Machine-learning estimates, not calculations

[ML-HSE06] zircon (ZrSiO4), Cd(Zr)-Se(O) complex (remark: shallow levels aren't counted): (3+/2+) level relative to the valence band maximum = 0.39 eV
[estimated HSE06] zircon-type HfSiO4, V(O)-V(Si) complex (remark: shallow levels aren't counted): (2-/3-) level relative to the valence band maximum = 5.49 eV
[surrogate HSE06] rutile SnO2 (space group P4_2/mnm), I(O)-V(Sn) complex (remark: shallow levels aren't counted): (3+/2+) level relative to the valence band maximum = 0.79 eV
[estimated HSE06] h-BN (space group P63/mmc), B on N's site next to Zn on B's site (remark: shallow levels aren't counted): (0/-) level relative to the valence band maximum = 3.05 eV
[ML-estimated HSE06] beta-Ga2O3 (space group C2/m), Si(Ga)-Ta(Ga) complex (remark: shallow levels aren't counted): (3+/2+) level relative to the valence band maximum = 3.09 eV
[estimated HSE06] zinc-blende ZnS (space group F-43m), Br(S)-Hf(Zn) complex (remark: shallow levels aren't counted): (+/-) level relative to the valence band maximum = 3.02 eV
[estimated HSE06] HfO2 (space group Pca21), C on O's site next to interstitial F (remark: shallow levels aren't counted): (+/0) level relative to the valence band maximum = 3.28 eV
[ML-HSE06] β-Si3N4, C(N)-K(i) complex (remark: shallow levels aren't counted): (0/2-) level relative to the valence band maximum = 5.39 eV
[ML-estimated HSE06] zinc-blende ZnSe (space group F-43m), C on Zn's site next to Sn on Zn's site (remark: shallow levels aren't counted): (0/-) level relative to the valence band maximum = 2.33 eV
[ML-predicted HSE06] wurtzite AlN, As(N)-Ta(Al) complex (remark: shallow levels aren't counted): (+/0) level relative to the valence band maximum = 4.2 eV
[surrogate HSE06] 4H-SiC (space group P63mc), Mg on Si's site next to interstitial F (remark: shallow levels aren't counted): (+/0) level relative to the valence band maximum = 0.52 eV
[ML-predicted HSE06] quartz-type GeO2, Ag(Ge)-Cl(i) complex (remark: shallow levels aren't counted): (2-/4-) level relative to the valence band maximum = 5.36 eV